Machine-learning estimates, not calculations

Fm-3m Al(100) on Pm-3m ScRh3(111) | ML-predicted r²SCAN+rVV10 | ideal work of separation (W_sep): 4.22 J m⁻²
CoSi (100) [P213] covered by Sr3SnO (110) [Pm-3m] | ML-predicted r²SCAN+rVV10 | ideal work of separation (W_sep): 1.48 J m⁻²